Estimated by a model fitted to DFT

[ML-predicted HSE] wurtzite AlN, Sn–Be defect pair (SnAl–BeAl) (remark: shallow levels aren't counted): charge-state transition level (−2/0) under the CBM = 0.64 eV
[ML-estimated HSE] alpha-Al2O3 [R-3c], N–As defect pair (NO–AsAl) (remark: shallow levels aren't counted): charge-state transition level (+3/+5) under the CBM = 7.76 eV